Estimated by a model fitted to DFT

- bcc Cs(110) on cubic SrCl₂(111): surrogate r²SCAN+rVV10 (remark: this method failed a lab check: work of separation) work of interfacial separation 0.2 J m-2
- orthorhombic Pd₃Te₂(110) on hexagonal SrAgP(0001): surrogate r²SCAN+rVV10 (remark: this method failed a lab check: work of separation) work of interfacial separation 1.78 J m-2
- rhombohedral AgScO₂(0001) on orthorhombic BaZnOS(010): surrogate r²SCAN+rVV10 work of interfacial separation 0.83 J m-2
- CsCl-type HoHg(100) on NaTl-type LiGa(111): surrogate r²SCAN+rVV10 work of interfacial separation 1.81 J m-2
- Fm-3m Au(110) on C2/c Nb2O5(100): surrogate r²SCAN+rVV10 (remark: this method failed a lab check: work of separation) work of interfacial separation 0.8 J m-2
- cubic KMgF₃(100) on cubic AlP(110): surrogate r²SCAN+rVV10 work of interfacial separation 0.69 J m-2
- AlB2-type ThNi₂(10-11) on hexagonal TaB₂(10-11): surrogate r²SCAN+rVV10 work of interfacial separation 3.21 J m-2
- orthorhombic SrNbO₃(100) on hexagonal Zr₅Al₃C(10-10): surrogate r²SCAN+rVV10 work of interfacial separation 2.12 J m-2